Surrogate-model predictions

P4/mcc NbTe4(100) on Fm-3m Na2O(110) by ML-predicted r2SCAN+rVV10 (remark: this method failed a lab check: work of separation) => work of separation 0.55 J/m²
orthorhombic CaTi$_2$O$_4$ (010) deposited on orthorhombic TaNi$_3$ (100) by ML-predicted r2SCAN+rVV10 => work of separation 2.65 J/m²
Ca (001)/Ti$_2$N (101) (anti-rutile structure) by ML-predicted r2SCAN+rVV10 (remark: this method has passed no lab check, and failed one on pairs that react) => work of separation 1.8 J/m²
Pa-3 PdAs2(100) on Fd-3m LaRh2(100) by ML-predicted r2SCAN+rVV10 => work of separation 2.77 J/m²
Ba (110)/Ta$_2$O$_5$ (110) (B-type pentoxide structure) by ML-predicted r2SCAN+rVV10 (remark: this method failed a lab check: a work of adhesion's change between two substrates) => work of separation 1.74 J/m²
tetragonal NbAs (001) deposited on half-Heusler YPtSb (110) by ML-predicted r2SCAN+rVV10 (remark: this method failed a lab check: work of separation) => work of separation 3.03 J/m²
F-43m InP(110) on P63/mmc CaIn2P2(10-10) by ML-predicted r2SCAN+rVV10 => work of separation 0.89 J/m²
Be(0001) on Ta-ended Ta2B(001) (CuAl2 structure) by ML-predicted r2SCAN+rVV10 (remark: this method has passed no lab check, and failed one on pairs that react) => work of separation 4.14 J/m²
monoclinic ZrTe$_3$ (10$\bar{1}$) deposited on cubic SiGe (110) by ML-predicted r2SCAN+rVV10 (remark: this method failed a lab check: work of separation) => work of separation 1.39 J/m²
monoclinic TaSe$_3$ (10$\bar{1}$) deposited on cubic BN (110) by ML-predicted r2SCAN+rVV10 (remark: this method failed a lab check: work of separation) => work of separation 0.29 J/m²
Zr (0001)/Ti$_2$N (101) (anti-rutile structure) by ML-predicted r2SCAN+rVV10 (remark: this method has passed no lab check, and failed one on pairs that react) => work of separation 3.73 J/m²
orthorhombic AuSn$_4$ (010) deposited on rhombohedral TlBiTe$_2$ (10$\bar{1}$4) by ML-predicted r2SCAN+rVV10 (remark: this method failed a lab check: work of separation) => work of separation 0.58 J/m²